Formula & Method & Remark & Schottky barrier Φ$_n$ [eV] \\
\hline
monolayer MoS2 on NiSi2(111) & ML-r2SCAN+rVV10 with HSE06 band edges & this method failed a lab check & 0.50 \\
monolayer WSSe (Se side down) on Au(111) & ML-r2SCAN+rVV10 with HSE06 band edges & this method failed a lab check & 1.15 \\
ML MoSe$_2$ in contact with Ca$_2$N & ML-r2SCAN+rVV10 with HSE06 band edges & this method failed a lab check & 0.53 \\
ML PtTe$_2$ in contact with Zr(0001) & ML-r2SCAN+rVV10 with HSE06 band edges & this method failed a lab check & 1.00 \\
ML Sb$_2$Te$_3$ in contact with W(110) & ML-r2SCAN+rVV10 with HSE06 band edges & this method failed a lab check & -0.18 \\
ML BiOI in contact with TiS$_2$ & ML-r2SCAN+rVV10 with HSE06 band edges & this method failed a lab check & 1.06 \\
ML GaSe in contact with PtTe & ML-r2SCAN+rVV10 with HSE06 band edges & this method failed a lab check & 1.36 \\
ML PbI$_2$ in contact with Mg(10$\bar{1}$0) & ML-r2SCAN+rVV10 with HSE06 band edges & this method failed a lab check & -0.40 \\